# Approximate values from a learned model (not calculations)

amorphous Al69Mg19Zr12 oxide by ML-r2SCAN (remark: a learned potential made the glass) => static relative permittivity εr 10.4
glassy hafnium tellurium oxynitride (Hf0.56Te0.44O0.762N0.825) by ML-r2SCAN (remark: a learned potential made the glass) => static relative permittivity εr 23.3
amorphous Hf50Ti26Zr14Nb10 oxide by ML-r2SCAN (remark: a learned potential made the glass) => static relative permittivity εr 22.4
glassy S0.52Sb0.32Te0.09Ge0.07 by ML-r2SCAN (remark: a learned potential made the glass) => static relative permittivity εr 19.7
glassy C0.63H0.17Ba0.12B0.08 (2.847 g/cc) by ML-r2SCAN (remark: a learned potential made the glass) => static relative permittivity εr 12.2
glassy silicon aluminum oxynitride (Si0.96Al0.04O0.456N1.016) by ML-r2SCAN (remark: a learned potential made the glass) => static relative permittivity εr 7.33
amorphous Mo40Si32Al28 oxide by ML-r2SCAN (remark: a learned potential made the glass) => static relative permittivity εr 6.76
a-Al0.92B0.08 (2.226 g/cc) by ML-r2SCAN (remark: a learned potential made the glass) => static relative permittivity εr 16.0
amorphous Al56Zr21K13B10 oxide by ML-r2SCAN (remark: a learned potential made the glass) => static relative permittivity εr 9.8
glassy Si0.94Mg0.06O1.94 by ML-r2SCAN (remark: a learned potential made the glass) => static relative permittivity εr 4.09
glassy silicon aluminum oxynitride (Si0.94Al0.06O1.09N0.587) by ML-r2SCAN (remark: a learned potential made the glass) => static relative permittivity εr 5.58
glassy Y0.45Nb0.4Ti0.15O1.98 by ML-r2SCAN (remark: a learned potential made the glass) => static relative permittivity εr 22.4